Surrogate-model predictions

monoclinic HfTe3(001) on cubic ScSe(100) | estimated r2SCAN+rVV10 | work of separation W_sep: 1.08 J/m^2
cubic YH2(111) on orthorhombic Cu2SnTe3(101) | estimated r2SCAN+rVV10 | work of separation W_sep: 1.16 J/m^2